Surrogate-model predictions

β-Si3N4, Fe_i-H_i associate by ML-estimated hybrid DFT (HSE06) -> pairing energy (neutral defects, positive if bound) 2.2 eV
bixbyite In2O3 [Ia-3], Ni_In-Sn_In associate by estimated hybrid DFT (HSE06) -> pairing energy (Ni_In (q = 0) + Sn_In (q = +1) → (Ni_In-Sn_In) (q = +1), positive if bound) 0.03 eV
β-Ga2O3 [C2/m], Be_i-O_i associate by ML-hybrid DFT (HSE06) -> pairing energy (neutral defects, positive if bound) 4.4 eV
Ge, Ag_Ge-N_i associate by ML-predicted hybrid DFT (HSE06) -> pairing energy (neutral defects, positive if bound) 1.27 eV